Surrogate-model predictions

ML-estimated HSE06 gives Zn migration by the interstitial mechanism in C in Fd-3m (diamond-cubic, charge +2) a migration barrier of 1.55 eV.

surrogate r2SCAN predicts that migration of the Cr interstitial in α-quartz SiO2 (q=+1) has a migration barrier of 0.42 eV.

ML-r2SCAN predicts that migration of the Sb interstitial in rhombohedral YOF (q=+5) has a migration barrier of 2.91 eV.

ML-estimated r2SCAN gives migration of the B interstitial in wurtzite ZnO (q=+1) a migration barrier of 1.05 eV.